Surrogate-model predictions

Formula & Method & Remark & Result \\
\hline
Im-3m Ra(110) on Cmm2 V2MoO8(010) & ML-r2SCAN+rVV10 & this method failed a lab check: work of separation & work of separation (WoS) 2.9 J/m² \\
Al2O3(11−20) (corundum structure) covered by In(101) & ML-r2SCAN+rVV10 & this method failed a lab check: a work of adhesion's change between two substrates & interfacial cleavage energy 0.6 J/m² \\
Fm-3m Al(100) on P6/mmm YB2(11-20) & ML-r2SCAN+rVV10 & - & work of separation (WoS) 2.3 J/m² \\
P4/mmm NbIr(100) on I4/mcm Ta2B(001) & ML-r2SCAN+rVV10 & - & work of separation (WoS) 5.8 J/m² \\
Fm-3m Rh(110) on Im-3m K(110) & ML-r2SCAN+rVV10 & - & work of separation (WoS) 1.4 J/m² \\
P63/mmc Ti2AlC(0001) on C2/m BiS2(110) & ML-r2SCAN+rVV10 & this method failed a lab check: work of separation & work of separation (WoS) 4.1 J/m² \\
film of Fm-3m Co2MnGe(111) on Fm-3m Cs2SnCl6(110) & ML-r2SCAN+rVV10 & this method failed a lab check: work of separation & work of separation (WoS) 1.1 J/m² \\
film of P4/mmm MnAl(001) on P-3m1 CaZn2As2(0001) & ML-r2SCAN+rVV10 & this method failed a lab check: work of separation & work of separation (WoS) 2 J/m² \\
film of Pm-3m Sc3InN(100) on R-3m Ti8C5(01-12) & ML-r2SCAN+rVV10 & - & work of separation (WoS) 3.7 J/m² \\
Imma NiFe2O4(100) [spinel (110)] on F-43m ZnSe(110) & ML-r2SCAN+rVV10 & - & work of separation (WoS) 1.2 J/m² \\
film of Pm-3m YMg(110) on Cmc21 Zn2PN3(100) & ML-r2SCAN+rVV10 & this method failed a lab check: work of separation & work of separation (WoS) 2.1 J/m² \\
film of P63/m Nb3Se4(10-10) on I4/mmm In(110) & ML-r2SCAN+rVV10 & - & work of separation (WoS) 1.3 J/m² \\
film of R-3c TeO3(01-12) on P4/nmm LiOH(001) & ML-r2SCAN+rVV10 & - & work of separation (WoS) 0.5 J/m² \\
film of P6/mmm YSi2(10-10) on C2/c NdB3O6(10-1) & ML-r2SCAN+rVV10 & this method failed a lab check: work of separation & work of separation (WoS) 0.4 J/m² \\
film of Fd-3m LaMg2(111) on R-3m PtCoO2(01-12) & ML-r2SCAN+rVV10 & - & work of separation (WoS) 3.2 J/m² \\
film of Fd-3m LaPt2(111) on P-31m PbSb2O6(11-20) & ML-r2SCAN+rVV10 & this method failed a lab check: work of separation & work of separation (WoS) 3.6 J/m² \\